Output of a DFT surrogate (not first-principles results).

| Formula | Space group | System | Method | Result |
|---|---|---|---|---|
| InScS$_3$ | Cmc2$_1$, #36 | - | ML-DFT (r2SCAN) | directionally averaged lattice thermal conductivity κ$_l$ at 300 K for a monoisotopic composition (Peierls–Boltzmann equation, r2SCAN) 5.0 W/(m·K) |
| Hg$_4$InZn$_2$AsSe$_4$S$_4$ | Pmn2$_1$, #31 | at 300 K | ML-DFT (r2SCAN) | phonon thermal conductivity of the isotopically pure crystal 0.50 W/(m·K) |
| Ga$_3$AlCa$_3$Sr$_5$Te$_{12}$ | R$\bar{3}$m, #166 | at 300 K | ML-r2SCAN+rVV10 | phonon thermal conductivity of the isotopically pure crystal 1.47 W/(m·K) |
| IrMgLiH$_6$ | P$\bar{3}$1c, #163 | - | ML-DFT (r2SCAN) | directionally averaged lattice thermal conductivity κ$_l$ at 300 K for a monoisotopic composition (Peierls–Boltzmann equation, r2SCAN) 4.8 W/(m·K) |
| cadmium metaphosphate | C2/c, #15 | at 300 K | ML-DFT (r2SCAN) | phonon thermal conductivity of the isotopically pure crystal 1.96 W/(m·K) |
| SrSnB$_2$O$_6$ | R$\bar{3}$, #148 | at 300 K | ML-r2SCAN+U | phonon thermal conductivity of the isotopically pure crystal 7.7 W/(m·K) |
| dipotassium hexafluoronickelate | P6$_3$mc, #186 | temperature: 300 | ML-DFT (r2SCAN) | directionally averaged lattice thermal conductivity κ$_l$ at 300 K for a monoisotopic composition (Peierls–Boltzmann equation, r2SCAN) 0.94 W/(m·K) |
| Bi$_2$Mn$_2$Ca | P$\bar{3}$m1, #164 | temperature: 300 | ML-r2SCAN+rVV10 | directionally averaged lattice thermal conductivity κ$_l$ at 300 K for a monoisotopic composition (Peierls–Boltzmann equation, r2SCAN) 4.6 W/(m·K) |
| TaZnAsO$_6$ | P2/m, #10 | at 300 K | ML-DFT (r2SCAN) | phonon thermal conductivity of the isotopically pure crystal 4.3 W/(m·K) |
| LaRbSe$_4$ | P4/nbm, #125 | at 300 K | ML-DFT (r2SCAN) | phonon thermal conductivity of the isotopically pure crystal 1.34 W/(m·K) |
| Ga$_4$MgY$_4$Ca$_7$O$_{20}$ | R3m, #160 | at 300 K | ML-DFT (r2SCAN) | phonon thermal conductivity of the isotopically pure crystal 4.1 W/(m·K) |
| CdF2 | R3m | temperature: 300 | ML-DFT (r2SCAN) | directionally averaged lattice thermal conductivity κ$_l$ at 300 K for a monoisotopic composition (Peierls–Boltzmann equation, r2SCAN) 3.14 W/(m·K) |
| AsP$_6$ | P2, #3 | temperature: 300 | ML-r2SCAN+rVV10 | directionally averaged lattice thermal conductivity κ$_l$ at 300 K for a monoisotopic composition (Peierls–Boltzmann equation, r2SCAN) 8.4 W/(m·K) |
| KNaAmPbB$_2$O$_6$ | P$\bar{1}$, #2 | temperature: 300 | ML-DFT (r2SCAN) | directionally averaged lattice thermal conductivity κ$_l$ at 300 K for a monoisotopic composition (Peierls–Boltzmann equation, r2SCAN) 1.20 W/(m·K) |
| Ca$_4$As$_2$O$_9$ | P$\bar{3}$c1, #165 | - | ML-DFT (r2SCAN) | directionally averaged lattice thermal conductivity κ$_l$ at 300 K for a monoisotopic composition (Peierls–Boltzmann equation, r2SCAN) 2.47 W/(m·K) |
| caesium aluminium molybdate | R3, #146 | at 300 K | ML-DFT (r2SCAN) | phonon thermal conductivity of the isotopically pure crystal 1.01 W/(m·K) |
| TeF4 | P212121 | at 300 K | ML-DFT (r2SCAN) | phonon thermal conductivity of the isotopically pure crystal 0.92 W/(m·K) |
| IrNaCs$_2$H$_6$ | P$\bar{3}$m1, #164 | - | ML-DFT (r2SCAN) | directionally averaged lattice thermal conductivity κ$_l$ at 300 K for a monoisotopic composition (Peierls–Boltzmann equation, r2SCAN) 2.42 W/(m·K) |
| KMoSbO6 | Ima2 | - | ML-DFT (r2SCAN) | directionally averaged lattice thermal conductivity κ$_l$ at 300 K for a monoisotopic composition (Peierls–Boltzmann equation, r2SCAN) 1.86 W/(m·K) |
| KHoS2 | R-3m | - | ML-r2SCAN+rVV10 | directionally averaged lattice thermal conductivity κ$_l$ at 300 K for a monoisotopic composition (Peierls–Boltzmann equation, r2SCAN) 5.4 W/(m·K) |
| AlFeGd$_3$S$_7$ | P6$_3$, #173 | at 300 K | ML-DFT (r2SCAN) | phonon thermal conductivity of the isotopically pure crystal 0.98 W/(m·K) |
| SnZn$_2$Se$_4$ | Pnma, #62 | at 300 K | ML-DFT (r2SCAN) | phonon thermal conductivity of the isotopically pure crystal 3.9 W/(m·K) |
| CsLuZnSe3 | P1 | at 300 K | ML-r2SCAN+rVV10 | phonon thermal conductivity of the isotopically pure crystal 1.21 W/(m·K) |
| La3GaO6 | R-3 | - | ML-DFT (r2SCAN) | directionally averaged lattice thermal conductivity κ$_l$ at 300 K for a monoisotopic composition (Peierls–Boltzmann equation, r2SCAN) 3.7 W/(m·K) |
| Cu$_{2}$PSe$_{3}$Tl | P2$_{1}$3 | T = 300 K | ML-r2SCAN+rVV10 | phonon thermal conductivity of the isotopically pure crystal 0.296 W/(m·K) |
| monoclinic ScSr$_2$SbO$_6$ | - | temperature: 300 | ML-DFT (r2SCAN) | directionally averaged lattice thermal conductivity κ$_l$ at 300 K for a monoisotopic composition (Peierls–Boltzmann equation, r2SCAN) 3.7 W/(m·K) |
| CdGeP | C2 | - | ML-r2SCAN+rVV10 | directionally averaged lattice thermal conductivity κ$_l$ at 300 K for a monoisotopic composition (Peierls–Boltzmann equation, r2SCAN) 3.9 W/(m·K) |
| sodium metatantalate | R3c, #161 | at 300 K | ML-DFT (r2SCAN) | phonon thermal conductivity of the isotopically pure crystal 5.1 W/(m·K) |
| Sn$_4$YKS$_{10}$ | C2/m, #12 | temperature: 300 | ML-r2SCAN+rVV10 | directionally averaged lattice thermal conductivity κ$_l$ at 300 K for a monoisotopic composition (Peierls–Boltzmann equation, r2SCAN) 2.13 W/(m·K) |
| ZnSc$_2$BaO$_5$ | I4/mcm, #140 | temperature: 300 | ML-DFT (r2SCAN) | directionally averaged lattice thermal conductivity κ$_l$ at 300 K for a monoisotopic composition (Peierls–Boltzmann equation, r2SCAN) 3.7 W/(m·K) |
| BeMg$_3$S$_4$ | I4/m, #87 | at 300 K | ML-DFT (r2SCAN) | phonon thermal conductivity of the isotopically pure crystal 8.9 W/(m·K) |
| DyAsO4 | I41/amd | - | ML-DFT (r2SCAN) | directionally averaged lattice thermal conductivity κ$_l$ at 300 K for a monoisotopic composition (Peierls–Boltzmann equation, r2SCAN) 11.6 W/(m·K) |